Surrogate-model predictions

Task: estimate the ML-predicted DFT-HSE06 result for the complex formed by Sb at a substitutional site and a Li interstitial in diamond cubic Si [Fd-3m, No. 227].
Answer: binding energy of the complex (Sb_Si⁺ + Liᵢ⁺ + 2 e⁻ → (Sb_Si–Liᵢ)⁰, > 0 is attractive) -0.1 eV

Task: estimate the surrogate DFT-HSE06 result for Ba on Zn's site next to interstitial O in zinc-blende ZnSe [F-43m].
Answer: binding energy of the complex (Ba_Zn⁰ + Oᵢ⁺ → (Ba_Zn–Oᵢ)⁺, > 0 is attractive) 0.28 eV

Q: What does surrogate DFT-HSE06 give for Mg on Al's site next to Sn on Al's site in alpha-Al2O3 [R-3c]?
A: The binding energy of the complex (Mg_Al⁰ + Sn_Al⁺ → (Mg_Al–Sn_Al)⁺, > 0 is attractive) is 0.15 eV.

Task: estimate the ML-DFT-HSE06 result for the complex formed by Cu at the Si position and an O vacancy in quartz (SiO₂) [P3₂21, No. 154].
Answer: binding energy of the complex (Cu_Si²⁻ + V_O⁰ → (Cu_Si–V_O)²⁻, > 0 is attractive) 2.71 eV